Surrogate-model predictions

| Crystal | Space group | System | Method | Result |
|---|---|---|---|---|
| wurtzite ZnO | P63mc | F on O's site next to La on Zn's site | ML-predicted HSE | binding energy (positive if they attract) (F_O(+1) + La_Zn(+1) + 2 e⁻ → F_O–La_Zn(0)) -0.38 eV |
| theta-alumina | C2/m | complex of a nitrogen-on-oxygen substitution and a gallium-on-aluminum substitution (N$_{\mathrm{O}}$–Ga$_{\mathrm{Al}}$) | ML-estimated HSE | binding energy (positive if they attract) (Ga_Al(0) + N_O(-1) → Ga_Al–N_O(-1)) 0.17 eV |
| beta-gallium oxide | - | complex of a chromium interstitial defect and a calcium-on-gallium substitution (Cr$_{\mathrm{i}}$–Ca$_{\mathrm{Ga}}$) | estimated HSE | binding energy (positive if they attract) (Fermi level at the host's own trapped hole's level) 0.73 eV |
| monoclinic ZrO2 | P21/c | P on O's site next to interstitial O | ML-predicted HSE | binding energy (positive if they attract) (Fermi level at mid-gap) 4 eV |
| diamond cubic silicon | Fd$\bar{3}$m | complex of a manganese interstitial defect and a tin substitutional (Mn$_{\mathrm{i}}$–Sn$_{\mathrm{Si}}$) | ML-HSE | binding energy (positive if they attract) (Fermi level at mid-gap) 0.17 eV |
| baddeleyite-type hafnium oxide | - | complex of an oxygen interstitial and an iron interstitial defect (O$_{\mathrm{i}}$–Fe$_{\mathrm{i}}$) | ML-estimated HSE | binding energy (positive if they attract) (Fe_i(+1) + O_i(0) → Fe_i–O_i(+1)) 1.38 eV |
| c-boron nitride | - | complex of a sulfur-on-nitrogen substitution and a gallium-on-boron substitution (S$_{\mathrm{N}}$–Ga$_{\mathrm{B}}$) | estimated HSE | binding energy (positive if they attract) (between neutral defects) 1.01 eV |
| cuprite (cuprous oxide) | - | complex of a phosphorus-on-oxygen substitution and a sodium-on-copper substitution (P$_{\mathrm{O}}$–Na$_{\mathrm{Cu}}$) | surrogate HSE | binding energy (positive if they attract) (Na_Cu(0) + P_O(-1) → Na_Cu–P_O(-1)) -0.36 eV |
| bixbyite indium oxide | Ia$\bar{3}$ | complex of a molybdenum-on-indium substitution and a beryllium-on-indium substitution (Mo$_{\mathrm{In}}$–Be$_{\mathrm{In}}$) | estimated HSE | binding energy (positive if they attract) (between neutral defects) 2.21 eV |
| monoclinic IGZO (InGaZnO$_4$) | P2/m | complex of an indium monovacancy and a zirconium-on-gallium substitution (V$_{\mathrm{In}}$–Zr$_{\mathrm{Ga}}$), chemically ordered alloy | surrogate HSE | binding energy (positive if they attract) (Zr_Ga(+1) + v_In(0) → Zr_Ga–v_In(+1)) 0.21 eV |
| CuAu-I ordered In$_{0.5}$Ga$_{0.5}$As | - | complex of a tungsten-on-gallium substitution and an arsenic-on-indium antisite defect (W$_{\mathrm{Ga}}$–As$_{\mathrm{In}}$), chemically ordered alloy | estimated HSE | binding energy (positive if they attract) (As_In(0) + W_Ga(+1) → As_In–W_Ga(+1)) 0.35 eV |
| rutile titanium dioxide | - | complex of a chromium interstitial defect and a nickel-on-titanium substitution (Cr$_{\mathrm{i}}$–Ni$_{\mathrm{Ti}}$) | ML-estimated HSE | binding energy (positive if they attract) (Ni_Ti(-2) + Cr_i(+3) → Ni_Ti–Cr_i(+1)) 0.82 eV |
| sinoite (disilicon dinitride oxide) | - | complex of a nitrogen-on-oxygen antisite defect and a copper-on-silicon substitution (N$_{\mathrm{O}}$–Cu$_{\mathrm{Si}}$) | estimated HSE | binding energy (positive if they attract) (Cu_Si(-1) + N_O(0) → Cu_Si–N_O(-1)) 1.3 eV |
| monoclinic ordered Hf$_{0.5}$Zr$_{0.5}$O$_2$ | Pc | complex of a silicon-on-hafnium substitution and a beryllium-on-zirconium substitution (Si$_{\mathrm{Hf}}$–Be$_{\mathrm{Zr}}$), chemically ordered alloy | ML-HSE | binding energy (positive if they attract) (between neutral defects) 1.16 eV |
| cubic yttrium oxide | Ia$\bar{3}$ | complex of a hafnium-on-yttrium substitution and a barium-on-yttrium substitution (Hf$_{\mathrm{Y}}$–Ba$_{\mathrm{Y}}$) | ML-HSE | binding energy (positive if they attract) (Ba_Y(-1) + Hf_Y(0) → Ba_Y–Hf_Y(-1)) 0.22 eV |
| zinc-blende ZnS | F$\bar{4}$3m | complex of a sodium-on-zinc substitution and an aluminum-on-zinc substitution (Na$_{\mathrm{Zn}}$–Al$_{\mathrm{Zn}}$) | ML-HSE | binding energy (positive if they attract) (between neutral defects) 3.89 eV |
| ZrSiO4 | I41/amd | N on O's site next to Zn on Si's site | surrogate HSE | binding energy (positive if they attract) (between neutral defects) 2.47 eV |
| MgO | Fm-3m | Ga on Mg's site next to P on O's site | estimated HSE | binding energy (positive if they attract) (between neutral defects) 4.46 eV |
| α-quartz silica | - | complex of a nitrogen-on-oxygen substitution and a beryllium-on-silicon substitution (N$_{\mathrm{O}}$–Be$_{\mathrm{Si}}$) | ML-predicted HSE | binding energy (positive if they attract) (Be_Si(0) + N_O(0) → Be_Si–N_O(0)) 2.83 eV |
| 4H-SiC | P63mc | Ti on C's site next to interstitial C | ML-estimated HSE | binding energy (positive if they attract) (between neutral defects) 1.3 eV |
| 2H-WSe2 | P63/mmc | interstitial Mn next to interstitial O | ML-HSE | binding energy (positive if they attract) (between neutral defects) 1.38 eV |
| wurtzite beryllium oxide | - | complex of a beryllium monovacancy and a zirconium-on-beryllium substitution (V$_{\mathrm{Be}}$–Zr$_{\mathrm{Be}}$) | surrogate HSE | binding energy (positive if they attract) (Zr_Be(+2) + v_Be(-1) → Zr_Be–v_Be(+1)) 2.16 eV |
| wurtzite AlN | P63mc | S on N's site next to interstitial K | ML-estimated HSE | binding energy (positive if they attract) (S_N(0) + K_i(+1) + e⁻ → S_N–K_i(0)) 0.98 eV |
| cubic calcium fluoride (CaF$_2$) | Fm$\bar{3}$m | complex of a sulfur-on-fluorine substitution and an aluminum-on-calcium substitution (S$_{\mathrm{F}}$–Al$_{\mathrm{Ca}}$) | ML-predicted HSE | binding energy (positive if they attract) (Al_Ca(+1) + S_F(0) → Al_Ca–S_F(+1)) 1.27 eV |